Estimates, from a fitted model

# ML-estimated band gap [electron volts]; ML-estimated formation enthalpy [eV atom⁻¹]; ML-estimated Debye temperature [K]; ML-estimated bulk modulus K [GPa]; ML-estimated T_m [K]
Hg4 I2 N1 O5: 2.54 -0.44 130 37 720
Ag1 S4 Sc1 Zr1: 1.63 -1.58 270 76 1600
CdTe0.67S0.33: 1.51 -0.58 170 48 1300
YP₀.₀₃V₀.₉₇O₄: 3.76 -3.19 480 130 2100
Ba1 Ca1 O1 S1: 3.91 -2.74 300 62 1900
O9 Ta2 Tl8: 2.33 -1.57 140 27 940
NiGeO3 (R-3): 3.81 -1.72 620 210 1900
Na2SiHgTe4: 1.18 -0.53 140 23 880
Cd2.88Zn0.12AgPS6: 2.53 -0.56 220 47 1200
Br1 Sb1 Te1: 1.35 -0.33 150 23 670
Bi1 Rb3 Te3: 1.27 -0.89 120 12 930
V₁.₈P₀.₂Te₂O₉: 2.17 -1.78 350 51 940
YAg₀.₄Tl₀.₆Se₂: 1.53 -1.47 200 50 1400
Br1 Hg1 Lu1 O2: 3.21 -2.16 190 67 1400
Ba1 Ge1 S4 Zn1: 3.55 -1.28 250 36 1400
In1 La3 Se6: 1.46 -1.86 230 62 1600
I₀.₉₉Br₀.₀₁S₁.₉₆: 2.10 0.01 140 10 440
RbAg5Te3: 0.61 -0.34 140 35 1000
Cd2 Mg1 Sb2: 0.35 -0.24 180 43 940
Zr₁.₈₂Sn₀.₀₄LiS₄: 1.82 -1.78 310 66 1600
Pr(YS2)3: 2.31 -2.39 310 76 1900
B2Pd0.75Ca0.25O4 (I-42d): 2.79 -2.34 720 180 1400
B2 Ba1 Se4: 2.85 -0.88 200 28 1100
KVS3: 1.28 -1.08 210 19 910